| formula | symmetry | method | rigidity modulus [GPa] |
|---|---|---|---|
| Sr2BaSi3O9 | No. 8 | ML-r2SCAN+rVV10 | 39.2 |
| MgZnS2 | I-42d | ML-r2SCAN meta-GGA | 26.6 |